Machine-learning estimates, not calculations

surrogate HSE06 gives Hf on Al's site next to Sc on Al's site in θ-Al2O3 a complex binding energy for total charge +1 of 0.08 eV. ML-predicted HSE06 gives a single O interstitial directly beside Ba substituting for Si in α-quartz SiO2 a stabilization energy of the pair in Ba_Si(-2) + O_i(0) → Ba_Si–O_i(-2) of 1.24 eV. estimated DFT-HSE06 predicts that a complex of a Na interstitial and a vanadium interstitial in periclase (magnesium oxide) (remark: shallow levels aren't counted) has a triple donor level (2+/3+) above Ev of 3.56 eV. ML-predicted r2SCAN gives mobile interstitial Ta, q = +3 in silicon a hopping barrier for long-range diffusion of 1.93 eV. ML-HSE06 gives Mo on Sc's site next to a vacancy of O in bixbyite Sc2O3 (remark: shallow levels aren't counted) a E_C − ε(+4/+3) of 3.69 eV. ML-predicted HSE06 gives Ag on the Ce sublattice immediately neighbouring Ga occupying one Ce site in fluorite CeO2 a complex binding energy for total charge -4 of 0.13 eV. ML-predicted HSE06 gives the first-neighbour pair formed by interstitial Mn and Y at a site normally held by Hf in hafnon, HfSiO4 (remark: shallow levels aren't counted) a +2/+1 level relative to the VBM of 2.14 eV. ML-HSE06 predicts that a single B atom replacing Ge with Se substituting for Ge as its nearest neighbour in germanium has a binding energy (positive if they attract) (Fermi level at the conduction band's bottom) of 0.41 eV. ML-HSE06 predicts that a nearest-neighbor pair of Sn substituting for Ge and F replacing an O atom in quartz-type GeO2 has a pair binding energy at total charge +1 of 0.21 eV. surrogate HSE06 gives Mn on Si's site next to interstitial vanadium (V, which isn't a vacancy) in β-Si3N4 (space group P63/m) a binding energy (positive if they attract) (Mn_Si(-2) + vanadium_i(0) → Mn_Si–vanadium_i(-2)) of 1.28 eV. surrogate r2SCAN predicts that the Lu_Si–V_Si complex in charge state +3 in 4H-SiC has a migration enthalpy of 4.51 eV. ML-predicted HSE06 gives the first-neighbour pair formed by an interstitial K atom and an extra Cr atom between lattice sites in crystalline InGaZnO4, with Ga and Zn ordered in rows (remark: shallow levels aren't counted) a thermodynamic charge transition level (+4/+3) from the valence band of 0.87 eV. estimated HSE06 gives the C-on-As substitution and substitutional Mg on the B site on neighbouring sites in zinc-blende BAs (remark: shallow levels aren't counted) a transition level for -1/-2 relative to the VBM of 0.47 eV. ML-estimated r2SCAN predicts that Si on the Zn site paired with a Zn vacancy in the -2 charge state in ZnS (zinc-blende) has a long-range migration barrier of 1.93 eV. ML-estimated HSE06 gives an extra Fe atom between lattice sites and one P atom in place of a host N atom on neighbouring sites in wurtzite GaN a binding energy (positive if they attract) (Fermi level at the conduction band's bottom) of 0.23 eV. estimated HSE06 predicts that the Hf_In-W_In complex in bixbyite In2O3 has a E_B (neutral) of -0.53 eV.